# Values estimated by a neural network for known or invented materials

Ta6C3O (R3) | ML-DFT-r2SCAN | ε″ (interband, 3 eV) 16
Nb₃Tl₅ (Cmcm, #63) | ML-DFT-r2SCAN | ε″ (interband, 3 eV) 19
TiIr2Y (P4/mmm) | ML-DFT-r2SCAN | ε″ (interband, 3 eV) 19
InMnPdTi (F4̄3m, #216) | ML-DFT-r2SCAN | ε″ (interband, 3 eV) 13
Sr₂Zn₁₇ (R3̄m, #166) | ML-DFT-r2SCAN | ε″ (interband, 3 eV) 12
Ba₁₆Fe₉Zn₃ (F4̄3m, #216) | ML-DFT-r2SCAN | ε″ (interband, 3 eV) 8
Bi₂CaZn (I4/mmm, #139) | ML-DFT-r2SCAN | ε″ (interband, 3 eV) 22
Co₃Ga₈Sc₃ (Immm, #71) | ML-DFT-r2SCAN | ε″ (interband, 3 eV) 17
FeHf₂In (P4/mmm, #123) | ML-DFT-r2SCAN | ε″ (interband, 3 eV) 18
Mg₂Yb (Cccm, #66) | ML-DFT-r2SCAN | ε″ (interband, 3 eV) 5.7
Sr3ScAl5Pd6Rh4 (F-43m) | ML-DFT-r2SCAN | ε″ (interband, 3 eV) 9
La₄NiRh₃ (Pmm2, #25) | ML-DFT-r2SCAN | ε″ (interband, 3 eV) 16
In₃Li₈ (C2/m, #12) | ML-DFT-r2SCAN | ε″ (interband, 3 eV) 10
CuGa₅Zn₆ (Cmmm, #65) | ML-DFT-r2SCAN | ε″ (interband, 3 eV) 11
In₈IrMn₂ (Immm, #71) | ML-DFT-r2SCAN | ε″ (interband, 3 eV) 17
Ga₄Li₉ (Cmcm, #63) | ML-DFT-r2SCAN | ε″ (interband, 3 eV) 13
CuRhSi (P4/nmm, #129) | ML-DFT-r2SCAN | ε″ (interband, 3 eV) 14
AgCaPt₁₇ (R3m, #160) | ML-DFT-r2SCAN | ε″ (interband, 3 eV) 12
PtRh₃Sc₂Zn₄ (P4̄m2, #115) | ML-DFT-r2SCAN | ε″ (interband, 3 eV) 13
CuInPd₂ (Cmmm, #65) | ML-DFT-r2SCAN | ε″ (interband, 3 eV) 9
Ti5MoIn2 (P-4m2) | ML-DFT-r2SCAN | ε″ (interband, 3 eV) 15
Al₂GaLaMg (Imm2, #44) | ML-DFT-r2SCAN | ε″ (interband, 3 eV) 18
AuHoPt (P6̄2m, #189) | ML-DFT-r2SCAN | ε″ (interband, 3 eV) 14
MoTi (Imma, #74) | ML-DFT-r2SCAN | ε″ (interband, 3 eV) 21